Formula, Functional, Remark, Schottky barrier Φ_n [eV]
Pd5In3 on AlGaSb2(001), ML-r2SCAN with HSE06 band edges, this method failed a lab check, 0.4
F-terminated diamond (100)/BePd interface, ML-r2SCAN with HSE06 band edges, this method failed a lab check, 1.1